According to ML-r2SCAN with HSE06 band edges, the point defect v_Ag in yttrium silver telluride YAg5Te4 (C2/c) (remark: further charges may be stable) has a transition level ε(0/1-) measured from the VBM of 0.00 eV. According to ML-HSE06, the point defect Pd_Al in aluminum nitride AlN (P6_3mc) (remark: further charges may be stable) has a transition level ε(0/1-) measured from the VBM of 2.41 eV. At the ML-r2SCAN with HSE06 band edges level, the point defect Mg_Si in Ag2MgSiO4 (I-4) (remark: further charges may be stable) shows a transition level ε(0/1-) measured from the VBM of 1.40 eV. According to ML-HSE06, C on O's site in Y2SiO5 (P21/c) (remark: further charges may be stable) has a transition level ε(0/1-) measured from the VBM of 3.23 eV. According to ML-r2SCAN+rVV10 with HSE06 band edges, Se vacancy in GeMo2Se2S4 (Pca21) (remark: further charges may be stable) has a transition level ε(0/1-) measured from the VBM of 0.90 eV. According to ML-DD-RSH-CAM, Se on W's site in WSeS (P-3m1) (remark: further charges may be stable) has a transition level ε(0/1-) measured from the VBM of 0.78 eV. According to ML-HSE06, the point defect N_O in calcium oxide CaO (Fm-3m) (remark: further charges may be stable) has a transition level ε(0/1-) measured from the VBM of 2.43 eV. At the ML-r2SCAN+rVV10 with HSE06 band edges level, the point defect Zn_In in bismuth indium gallium sulfide BiIn2GaS6 (P2_1/m) (remark: further charges may be stable) shows a transition level ε(0/1-) measured from the VBM of 0.47 eV. At the ML-HSE06 level, the point defect O_As in beryllium arsenide BeAs2 (C2/c) (remark: further charges may be stable) shows a transition level ε(0/1-) measured from the VBM of 0.37 eV. At the ML-HSE06 level, the point defect N_O in barium indium oxide Ba3In2O6 (I4/mmm) (remark: further charges may be stable) shows a transition level ε(0/1-) measured from the VBM of 1.90 eV. At the ML-HSE06 level, the point defect v_P in Si3P4 (Fd-3m) (remark: further charges may be stable) shows a transition level ε(0/1-) measured from the VBM of 0.84 eV. According to ML-HSE06, the point defect Ti_Ta in strontium tantalum fluoride SrTaF7 (Pa-3) (remark: further charges may be stable) has a transition level ε(0/1-) measured from the VBM of 2.14 eV. At the ML-DD-RSH-CAM level, S vacancy in Y3MgAlS7 (P63) (remark: further charges may be stable) shows a transition level ε(0/1-) measured from the VBM of 3.66 eV. At the ML-r2SCAN with HSE06 band edges level, the point defect v_O in strontium calcium titanium oxide SrCa2Ti2O7 (P4_2/mnm) (remark: further charges may be stable) shows a transition level ε(0/1-) measured from the VBM of 3.71 eV. At the ML-r2SCAN+rVV10 with HSE06 band edges level, Sb on Se's site in CdInSbSe (R3m) (remark: further charges may be stable) shows a transition level ε(0/1-) measured from the VBM of 0.00 eV. According to ML-r2SCAN+rVV10 with HSE06 band edges, Se vacancy in SiAs4Se8 (P-1) (remark: further charges may be stable) has a transition level ε(0/1-) measured from the VBM of 1.31 eV. At the ML-HSE06 level, the point defect Bi_Sn in lanthanum bismuth tin oxide LaBiSnO6 (P-31c) (remark: further charges may be stable) shows a transition level ε(0/1-) measured from the VBM of 2.84 eV. According to ML-r2SCAN with HSE06 band edges, the point defect As_S in shandite Co3InSnS2 (remark: further charges may be stable) has a transition level ε(0/1-) measured from the VBM of 0.08 eV. According to ML-HSE06, the point defect N_Se in InSbSe (Pm) (remark: further charges may be stable) has a transition level ε(0/1-) measured from the VBM of 0.26 eV. According to ML-r2SCAN with HSE06 band edges, the point defect N_O in KH2PO3 (P2_1/c) (remark: further charges may be stable) has a transition level ε(0/1-) measured from the VBM of 3.30 eV. According to ML-r2SCAN with HSE06 band edges, the point defect Co_Li in alpha-Li4Zn(PO4)2 (remark: further charges may be stable) has a transition level ε(0/1-) measured from the VBM of 5.98 eV. According to ML-r2SCAN+rVV10 with HSE06 band edges, Li on Cd's site in CdAl2Te4 (I-4) (remark: further charges may be stable) has a transition level ε(0/1-) measured from the VBM of 0.25 eV. At the ML-DD-RSH-CAM level, Li on Sr's site in Na3Sr3GaP4 (P63mc) (remark: further charges may be stable) shows a transition level ε(0/1-) measured from the VBM of 0.30 eV. According to ML-HSE06, the point defect Sc_La in lanthanum yttrium telluride LaYTe3 (Cmcm) (remark: further charges may be stable) has a transition level ε(0/1-) measured from the VBM of 0.90 eV. According to ML-HSE06, the point defect La_Hg in Hg(NH2)Br (Pmma) (remark: further charges may be stable) has a transition level ε(0/1-) measured from the VBM of 3.08 eV. At the ML-r2SCAN with HSE06 band edges level, N on Se's site in Rh2Ge3Se3 (R-3) (remark: further charges may be stable) shows a transition level ε(0/1-) measured from the VBM of 0.03 eV. According to ML-HSE06, the point defect F_i in KHF2 (I4/mcm) (remark: further charges may be stable) has a transition level ε(0/1-) measured from the VBM of 3.02 eV. According to ML-r2SCAN with HSE06 band edges, N on O's site in GdLuHf2NiO8 (R3m) (remark: further charges may be stable) has a transition level ε(0/1-) measured from the VBM of 1.71 eV. At the ML-r2SCAN with HSE06 band edges level, the point defect K_Ba in BaSr2MgSi2O8 (P-3m1) (remark: further charges may be stable) shows a transition level ε(0/1-) measured from the VBM of 1.29 eV. According to ML-HSE06, Cl on O's site in Na3K3W2O6F6 (R-3) (remark: further charges may be stable) has a transition level ε(0/1-) measured from the VBM of 5.37 eV. According to ML-HSE06, Mg on W's site in SrPtWO6 (P312) (remark: further charges may be stable) has a transition level ε(0/1-) measured from the VBM of 0.84 eV. At the ML-DD-RSH-CAM level, the point defect Si_N in Ca(N3)2 (Fddd) (remark: further charges may be stable) shows a transition level ε(0/1-) measured from the VBM of 3.57 eV.